Machine-learning estimates, not calculations

crystal; symmetry; case; method; remark; result
4H-SiC; P63mc; Ru on Si's site next to Ru on Si's site; ML-HSE06; -; binding energy Eb (positive = bound) for (Ru_Si-Ru_Si)^{-} formed from Ru_Si^{-} + Ru_Si^{0} 0.81 eV
zinc-blende InP; F-43m; B on In's site next to P on In's site; estimated HSE06; -; binding energy Eb (positive = bound) for (B_In-P_In)^{+} formed from B_In^{0} + P_In^{+} 0.12 eV
wurtzite gallium nitride; -; vacancy-mediated P diffusion on the Ga sublattice, 1- charge state; ML-HSE06; -; migration barrier 3.74 eV
alpha-alumina; R-3c, #167; P–Ca defect pair (P_Al–Ca_Al); estimated HSE06; -; binding energy Eb (positive = bound) for (Ca_Al-P_Al)^{3-} formed from Ca_Al^{-} + P_Al^{2-} -0.29 eV
o-hafnium oxide; Pca21, #29; La–Fe defect pair (La_Hf–Fe_Hf); ML-estimated HSE06; shallow levels aren't counted; (2+/+) charge transition level above the VBM 0.38 eV
rock-salt magnesium oxide; -; Cr_i diffusion, neutral charge state; estimated r²SCAN; -; migration barrier 0.36 eV
monoclinic gallium oxide; -; Sc–F defect pair (Sc_Ga–F_O); estimated HSE06; -; binding energy Eb (positive = bound) for (F_O-Sc_Ga)^{+} formed from F_O^{+} + Sc_Ga^{0} 0.08 eV
wurtzite AlN; P63mc; Ag on Al's site next to Mn on Al's site; surrogate HSE06; -; binding energy Eb (positive = bound) for (Ag_Al-Mn_Al)^{+} formed from Ag_Al^{0} + Mn_Al^{+} 0.88 eV
cubic boron nitride; -; S–Hf defect pair (S_N–Hf_B); estimated HSE06; -; binding energy Eb (positive = bound) for (Hf_B-S_N)^{+} formed from Hf_B^{0} + S_N^{+} 0.15 eV
HfZrO4 (HZO); Pc, #7; W–Sr defect pair (W_Hf–Sr_Zr), ordered alloy phase; ML-estimated HSE06; -; binding energy Eb (positive = bound) for (Sr_Zr-W_Hf)^{2-} formed from Sr_Zr^{2-} + W_Hf^{0} 0.19 eV
β-Si3N4; P63/m; Re on Si's site next to interstitial H; surrogate HSE06; -; binding energy Eb (positive = bound) for (Re_Si-H_i)^{2-} formed from Re_Si^{-} + H_i^{-} 0.68 eV
zinc-blende GaAs; F-43m; Na on Ga's site next to Sr on Ga's site; surrogate HSE06; -; binding energy Eb (positive = bound) for EF at the VBM 0.62 eV
cubic calcium fluoride; -; Na–Al defect pair (Na_i–Al_Ca); ML-estimated HSE06; -; binding energy Eb (positive = bound) for (Al_Ca-Na_i)^{2+} formed from Al_Ca^{+} + Na_i^{+} 0.03 eV
rutile tin dioxide; P42/mnm, #136; Ga–Ag defect pair (Ga_Sn–Ag_Sn); ML-estimated HSE06; -; binding energy Eb (positive = bound) for (Ag_Sn-Ga_Sn)^{2-} formed from Ag_Sn^{-} + Ga_Sn^{-} 0.16 eV
α-quartz silica; -; vacancy-mediated Te diffusion on the O sublattice, 2- charge state; surrogate r²SCAN; -; migration barrier 4.97 eV
zircon (ZrSiO4); -; W–B defect pair (W_Si–B_Zr); ML-estimated HSE06; shallow levels aren't counted; (-/2-) charge transition level above the VBM 5.72 eV
A-type lanthanum oxide; -; vacancy–B defect pair (V_O–B_La); ML-estimated HSE06; -; binding energy Eb (positive = bound) for (B_La-V_O)^{3-} formed from B_La^{2-} + V_O^{-} 0.77 eV
cubic diamond (carbon); -; Nb–Cl defect pair (Nb_C–Cl_C); surrogate HSE06; -; binding energy Eb (positive = bound) for (Cl_C-Nb_C)^{-} formed from Cl_C^{-} + Nb_C^{0} 4.33 eV
monoclinic zirconia; P21/c, #14; Se–In defect pair (Se_O–In_Zr); ML-HSE06; shallow levels aren't counted; (+/-) charge transition level above the VBM 1.91 eV
sinoite (disilicon dinitride oxide); -; Lu–Ba defect pair (Lu_Si–Ba_Si); ML-estimated HSE06; -; binding energy Eb (positive = bound) for EF at the CBM -3.78 eV
zinc-blende gallium phosphide; F-43m, #216; Mg–Be defect pair (Mg_Ga–Be_Ga); ML-estimated HSE06; -; binding energy Eb (positive = bound) for EF at the CBM -0.32 eV